Ni4Pd2In (space group P63/mmc)
functional: ML-r2SCAN
reflectance at 450 nm: 57.9 %

Ta6PdGe2 (space group I4/m)
functional: ML-r2SCAN
reflectance at 450 nm: 50.8 %

Hf2MoGa5 (space group I4/mmm)
functional: ML-r2SCAN
reflectance at 450 nm: 53.7 %

Ca3Pt2Ge4 (space group C2/m)
functional: ML-r2SCAN
reflectance at 450 nm: 44.8 %

In8Zn3Sn4 (space group P-43m)
functional: ML-r2SCAN
reflectance at 450 nm: 84.6 %

Mg4IrPd2 (space group R-3m)
functional: ML-r2SCAN
reflectance at 450 nm: 58.9 %

Ti2IrPt (space group P4/mmm)
functional: ML-r2SCAN
reflectance at 450 nm: 53.8 %

CoPtP (space group Cmcm)
functional: ML-r2SCAN
reflectance at 450 nm: 47.5 %

Y4SnAs2Se (space group P2/m)
functional: ML-r2SCAN
reflectance at 450 nm: 34.3 %

ZrTiMn2 (space group Fm-3m)
functional: ML-r2SCAN
reflectance at 450 nm: 41.4 %

Y3RuZr4N8 (space group R-3m)
functional: ML-r2SCAN
reflectance at 450 nm: 23.5 %

Hf4O3Au (space group Pmmm)
functional: ML-r2SCAN
reflectance at 450 nm: 55.3 %

CaAg3Si (space group I4mm)
functional: ML-r2SCAN
reflectance at 450 nm: 60.9 %

La3MgTi2 (space group P-3m1)
functional: ML-r2SCAN
reflectance at 450 nm: 62.4 %

NbZnAl2 (space group I4/mmm)
functional: ML-r2SCAN
reflectance at 450 nm: 48.8 %

Sr3Au4Sn2 (space group C2/m)
functional: ML-r2SCAN
reflectance at 450 nm: 50.6 %